Properties predicted by machine learning for materials that may not exist (not calculations)

Ga(010) on HfGeO4(001) (scheelite structure)
functional: ML-r2SCAN+rVV10
remark: this method failed a lab check
ideal work of separation (W_sep): 0.75 J m⁻²

Cu3Au(111) on Mo2N(100) (anti-anatase structure)
functional: ML-r2SCAN+rVV10
remark: this method failed a lab check
ideal work of separation (W_sep): 2.90 J m⁻²

rock salt-type NaCl(001)–Al3Sc(111) interface
functional: ML-r2SCAN+rVV10
remark: this method failed a lab check
ideal work of separation (W_sep): 0.30 J m⁻²

cubic perovskite-type KMgF3(110)–Cu3Au(111) interface
functional: ML-r2SCAN+rVV10
remark: this method failed a lab check
ideal work of separation (W_sep): 0.52 J m⁻²

rock salt-type NbC(001)–Li(110) interface
functional: ML-r2SCAN+rVV10
remark: this method failed a lab check
ideal work of separation (W_sep): 1.77 J m⁻²

Mg-terminated cubic perovskite-type KMgF3(001)–TiN(001) interface
functional: ML-r2SCAN+rVV10
remark: this method failed a lab check
ideal work of separation (W_sep): 0.72 J m⁻²

M′-fergusonite-type YTaO4(−111)–Al(111) interface
functional: ML-r2SCAN+rVV10
remark: this method failed a lab check
ideal work of separation (W_sep): 0.88 J m⁻²

scheelite-type CaMoO4(112)–Ag(001) interface
functional: ML-r2SCAN+rVV10
remark: this method failed a lab check
ideal work of separation (W_sep): 0.58 J m⁻²

rutile-type ZnF2(110)–TiAl(101) interface
functional: ML-r2SCAN+rVV10
remark: this method failed a lab check
ideal work of separation (W_sep): 1.19 J m⁻²

W(110) on LiGaO2(010) (β-NaFeO2 structure)
functional: ML-r2SCAN+rVV10
remark: this method failed a lab check
ideal work of separation (W_sep): 2.16 J m⁻²

fluorite-type PbF2(111)–Sn(100) interface
functional: ML-r2SCAN+rVV10
remark: this method failed a lab check
ideal work of separation (W_sep): 0.38 J m⁻²

SiO2(110) (rutile type)–TiAl(101) interface
functional: ML-r2SCAN+rVV10
remark: this method failed a lab check
ideal work of separation (W_sep): 1.48 J m⁻²

O-terminated delafossite-type PtCoO2(01−11)–Nb(110) interface
functional: ML-r2SCAN+rVV10
remark: this method failed a lab check
ideal work of separation (W_sep): 4.16 J m⁻²

CoO-terminated delafossite-type PtCoO2(01−11)–RuAl(110) interface
functional: ML-r2SCAN+rVV10
remark: this method failed a lab check
ideal work of separation (W_sep): 3.03 J m⁻²

α-MoB-type WB(110)–Ta(110) interface
functional: ML-r2SCAN+rVV10
remark: this method failed a lab check
ideal work of separation (W_sep): 4.91 J m⁻²

Au(111) on ZrC(001) (rock salt structure)
functional: ML-r2SCAN+rVV10
remark: this method failed a lab check
ideal work of separation (W_sep): 2.03 J m⁻²

Al-terminated 312 MAX-type Ti3AlC2(0001)–Pb(001) interface
functional: ML-r2SCAN+rVV10
remark: this method failed a lab check
ideal work of separation (W_sep): 1.21 J m⁻²

Ag(001) on La2SiO5(−101) (X1 oxyorthosilicate structure)
functional: ML-r2SCAN+rVV10
remark: this method failed a lab check
ideal work of separation (W_sep): 0.73 J m⁻²

ZrO2-terminated cubic perovskite-type BaZrO3(001)–Mo(110) interface
functional: ML-r2SCAN+rVV10
remark: this method failed a lab check
ideal work of separation (W_sep): 1.62 J m⁻²

X2 oxyorthosilicate-type Y2SiO5(−111)–Au(001) interface
functional: ML-r2SCAN+rVV10
remark: this method failed a lab check
ideal work of separation (W_sep): 0.89 J m⁻²

Ir(111) on MoB(110) (α-MoB structure)
functional: ML-r2SCAN+rVV10
remark: this method failed a lab check
ideal work of separation (W_sep): 4.55 J m⁻²

fluorite-type ThO2(111)–Pd(111) interface
functional: ML-r2SCAN+rVV10
remark: this method failed a lab check
ideal work of separation (W_sep): 1.33 J m⁻²

Mg(0001) on LiAlO2(100) (γ-LiAlO2 structure)
functional: ML-r2SCAN+rVV10
remark: this method failed a lab check
ideal work of separation (W_sep): 0.31 J m⁻²

rock salt-type NaCl(001)–Cr(110) interface
functional: ML-r2SCAN+rVV10
remark: this method failed a lab check
ideal work of separation (W_sep): 0.45 J m⁻²

Cu3Au(111) on ScN(001) (rock salt structure)
functional: ML-r2SCAN+rVV10
remark: this method failed a lab check
ideal work of separation (W_sep): 1.48 J m⁻²

Ga(010) on RuO2(100) (rutile structure)
functional: ML-r2SCAN+rVV10
remark: this method failed a lab check
ideal work of separation (W_sep): 2.34 J m⁻²

Ni(111) on W2C(101) (ζ-Fe2N structure)
functional: ML-r2SCAN+rVV10
remark: this method failed a lab check
ideal work of separation (W_sep): 4.27 J m⁻²

Al3Sc(111) on CaF2(111) (fluorite structure)
functional: ML-r2SCAN+rVV10
remark: this method failed a lab check
ideal work of separation (W_sep): 0.44 J m⁻²

CoAl(110) on Pd2Si(10−11) (Fe2P structure)
functional: ML-r2SCAN+rVV10
remark: this method failed a lab check
ideal work of separation (W_sep): 2.97 J m⁻²

Cu3Au(111) on Sr-ended SrHfO3(101) (orthorhombic perovskite structure)
functional: ML-r2SCAN+rVV10
remark: this method failed a lab check
ideal work of separation (W_sep): 1.02 J m⁻²

rutile-type SnO2(100)–NiAl(110) interface
functional: ML-r2SCAN+rVV10
remark: this method failed a lab check
ideal work of separation (W_sep): 2.11 J m⁻²

Sn(100) on GaPO4(01−12) (berlinite structure)
functional: ML-r2SCAN+rVV10
remark: this method failed a lab check
ideal work of separation (W_sep): 0.50 J m⁻²